Neural-network predictions:

Within ML-r2SCAN+rVV10, SrCaZnSb2 in Cmc21 is found to have a Poisson coefficient of 0.232.
Within ML-r²SCAN, Ba3InGaSn2 in Imm2 is found to have a Poisson coefficient of 0.233.